Caption: CeCu₁.₁₁As₁.₉₈Si₀.₀₂ [P4/nmm, No. 129] unit cell. ML-estimated lattice part of the thermal conductivity: 1.84 W m⁻¹ K⁻¹.
Caption: K6GaP3 unit cell. ML-estimated lattice part of the thermal conductivity: 0.78 W m⁻¹ K⁻¹.